At the ML-HSE06 level, a La-for-Ca substitution in As3 Ca3 Ga1 (P63/m, no. 176) (remark: further charges may be stable) shows a trap level E_t − E_v (+/0) of 1.2 eV.
At the ML-DD-RSH-CAM level, an Y-on-La antisite in La1 O3 Y1 (R-3c, no. 167) (remark: further charges may be stable) shows a trap level E_t − E_v (+/0) of 1.3 eV.
At the ML-r²SCAN with HSE06 band edges level, an Os vacancy in Al1 Ir1 Os1 Zr1 (F-43m, no. 216) (remark: further charges may be stable) shows a trap level E_t − E_v (+/0) of 0.2 eV.
At the ML-r²SCAN+rVV10 with HSE06 band edges level, a F-for-Se substitution in Cu2 K1 Nb1 Se4 (Ama2, no. 40) (remark: further charges may be stable) shows a trap level E_t − E_v (+/0) of 1.3 eV.
According to ML-HSE06, a F-for-O substitution in Ba2 O16 Zr7 (R-3, no. 148) (remark: further charges may be stable) has a trap level E_t − E_v (+/0) of 5.0 eV.
According to ML-HSE06, Si on Sb's site in KLi2SbS4 (I-42m) (remark: further charges may be stable) has a trap level E_t − E_v (+/0) of 0.7 eV.
At the ML-HSE06 level, P vacancy in BaSrZnP2 (Cmc21) (remark: further charges may be stable) shows a trap level E_t − E_v (+/0) of 1.0 eV.
At the ML-HSE06 level, a F-for-O substitution in In1 O1 (I4/mmm, no. 139) (remark: further charges may be stable) shows a trap level E_t − E_v (+/0) of 1.6 eV.
According to ML-r²SCAN with HSE06 band edges, Ga on P's site in Ca3Ga2P4 (C2/c) (remark: further charges may be stable) has a trap level E_t − E_v (+/0) of 0.2 eV.
At the ML-HSE06 level, a Co-for-Ga substitution in Al1 Ga1 In1 Sb3 (Imm2, no. 44) (remark: further charges may be stable) shows a trap level E_t − E_v (+/0) of 0.0 eV.
According to ML-r²SCAN+rVV10 with HSE06 band edges, a Bi-for-Sb substitution in Hf1 In1 S5 Sb1 (Cm, no. 8) (remark: further charges may be stable) has a trap level E_t − E_v (+/0) of 0.2 eV.
According to ML-r2SCAN, a Nb-for-Hf substitution in ferroelectric orthorhombic HfO2 (remark: further charges may be stable) has a trap level E_t − E_v (+/0) of 3.6 eV.
According to ML-HSE06, a H interstitial in Cu1 Pt2 S4 (P2/m, no. 10) (remark: further charges may be stable) has a trap level E_t − E_v (+/0) of 0.9 eV.
According to ML-HSE06, a F-for-O substitution in Zn2SiO4 phase II (remark: further charges may be stable) has a trap level E_t − E_v (+/0) of 4.7 eV.
According to ML-r²SCAN with HSE06 band edges, a Br-on-O antisite in Bi2 Br1 Gd1 O4 (P4/mmm, no. 123) (remark: further charges may be stable) has a trap level E_t − E_v (+/0) of 2.3 eV.
According to ML-HSE06, a H interstitial in Mg1 Mo1 O4 (C2/m, no. 12) (remark: further charges may be stable) has a trap level E_t − E_v (+/0) of 3.6 eV.
At the ML-DD-RSH-CAM level, a vanadium-for-Pr substitution in Pr2 S5 U1 (Pnma, no. 62) (remark: further charges may be stable; 4f levels left out) shows a trap level E_t − E_v (+/0) of 0.0 eV.
According to ML-r²SCAN with HSE06 band edges, a N-for-O substitution in Ba1 Cu2 O2 (I41/amd, no. 141) (remark: further charges may be stable) has a trap level E_t − E_v (+/0) of 0.3 eV.
According to ML-r²SCAN with HSE06 band edges, an O vacancy in Ni3 O6 W1 (R-3, no. 148) (remark: further charges may be stable) has a trap level E_t − E_v (+/0) of 2.9 eV.
At the ML-HSE06 level, a Br-for-Se substitution in Pt2 Se3 Tl1 (P-3m1, no. 164) (remark: further charges may be stable) shows a trap level E_t − E_v (+/0) of 0.6 eV.
According to ML-HSE06, a F-for-O substitution in C10H6N2O4 (P-1, no. 2) (remark: further charges may be stable) has a trap level E_t − E_v (+/0) of 0.5 eV.
According to ML-HSE06, a H interstitial in Ag1 Cu1 Ge1 Hg1 S4 (I-4, no. 82) (remark: further charges may be stable) has a trap level E_t − E_v (+/0) of 1.0 eV.
According to ML-DD-RSH-CAM, a Hf-for-Y substitution in O3 Sc1 Y1 (R3c, no. 161) (remark: further charges may be stable) has a trap level E_t − E_v (+/0) of 6.5 eV.
According to ML-HSE06, a S vacancy in S4 Sn1 Zn2 (I-42m, no. 121) (remark: further charges may be stable) has a trap level E_t − E_v (+/0) of 0.8 eV.